This document contains no calculations or measurements, only machine-learned estimates of what each named method would give. Some random noise has been added.

With the estimated r2SCAN functional, the separation energy per unit area (after relaxation, impurity kept on the side that minimizes the energy) for the Os(0001)/delafossite-type PtCoO2(01-12) interface after the addition of 7.2e14 S atoms per square centimetre (remark: not checked against measurements) works out to 0.46 J/m2.
Estimated r2SCAN+rVV10 | Ir(111)/Ru-ended RuSi(111) (caesium chloride structure) with a sheet density of 9.1e14 Cl atoms per cm² between film and substrate (remark: this method has passed no lab check, and failed one on pairs that react) | relaxed interfacial work of separation | 0.8 J/m²
Turning to Co(0001) on WO3(001) (monoclinic tungsten trioxide structure) with 4.6e14 H atoms per square centimetre trapped beneath the film (remark: this method failed a lab check: a work of adhesion's change between two substrates), the estimated r2SCAN+rVV10 interfacial work of separation (both surfaces relaxed, impurity retained by the one that binds it more strongly) amounts to about 0.7 J/m².
Note that the estimated r2SCAN film-substrate work of separation (including relaxation, with the impurity remaining on the surface where it is more stable) for the Pb(111)/B-ended TaB2(0001) (aluminium diboride structure) interface after the addition of N at a coverage of 1.00 ML (remark: not checked against measurements) is 0.16 J/m2.
Density functional theory with estimated r2SCAN puts the interfacial work of separation (both surfaces relaxed, impurity retained by the one that binds it more strongly) for tugarinovite-type MoO2(010) covered first with an amount of F equivalent to 1/2 ML and then with Ru(0001) (remark: not checked against measurements) at 1.39 J/m2.
The entry for In(101) on fluorite-type BaF2(111) with 6.1e14 H atoms per square centimetre where the two meet (remark: not checked against measurements) records the estimated r2SCAN relaxed separation energy per unit area as about 0.1 J/m2.
The entry for an overlayer of Pb(001) on Sn-ended 211 MAX-type Zr2SnC(0001) with C at 0.36 monolayer coverage at the buried interface (remark: not checked against measurements) records the estimated r2SCAN work of separation (relaxed, with the impurity staying on whichever surface gives the lower energy) as 0.4 J/m2.
In this work, the relaxed film-substrate work of separation for the Co(0001)/Sn-ended SrSnO3(010) (orthorhombic perovskite structure) interface with H at an areal density of 10.2 nm^-2 (remark: not checked against measurements) at the estimated r2SCAN level is about 1.09 J/m².
The estimated r2SCAN data give the relaxed work of adhesion for the TiN(001)/Mo-ended CuAl2-type Mo2B(001) junction incorporating Al at a dose of 3.3e14 cm^-2 (remark: not checked against measurements) as 1.16 J/m².
If estimated r2SCAN is used for Cu(111) in contact with β-gallia-type Ga2O3(010) across an interface containing B at a dose of 5.8e14 cm^-2 (remark: not checked against measurements), the resulting work of separation (relaxed separated slabs minus the joined interface, per unit area, with the impurity on its preferred side) is 1.1 J/m².
The value we adopt for the estimated r2SCAN+rVV10 work of separation after relaxation of ZrO2-ended BaZrO3(001) (cubic perovskite structure) covered first with B impurities at 1.4e15 cm⁻² and then with Cu(001) (remark: this method failed a lab check: a work of adhesion's change between two substrates) is about 1.5 J/m2.
Note that the estimated r2SCAN+rVV10 separation energy per unit area (after relaxation, impurity kept on the side that minimizes the energy) for the Sn(100)/C49-type TiSi2(001) junction incorporating 5.3 atoms of Cl per square nanometre (remark: this method has passed no lab check, and failed one on pairs that react) is 0.7 J/m².
Here the relaxed work of separation for the Mo(110)/C-ended ζ-Fe2N-type W2C(110) boundary decorated with 11.3 Cl atoms per square nanometre (remark: not checked against measurements) is given by estimated r2SCAN as 1.1 J/m².
